Machine-learning estimates, not calculations

Calculations on Ni3Sn4(100) (C2/m) on top of TlCl(110) (Pm-3m) with surrogate r²SCAN+rVV10 (remark: this method failed a lab check: work of separation) yield a work per unit area to separate the interface into two free surfaces of 1.04 J/m2.
Calculations on SrRuO3(010) (Pnma) on top of Nb(110) (Im-3m) with surrogate r²SCAN+rVV10 yield a work per unit area to separate the interface into two free surfaces of 5.4 J/m2.
Calculations on Ti(10-11) (P63/mmc) on top of Al(100) (Fm-3m) with surrogate r²SCAN+rVV10 yield a work per unit area to separate the interface into two free surfaces of 3.99 J/m2.
Calculations on Pmn21 WTe2(001) on Pm-3m TmAu(100) with surrogate r²SCAN+rVV10 yield a work per unit area to separate the interface into two free surfaces of 1.56 J/m2.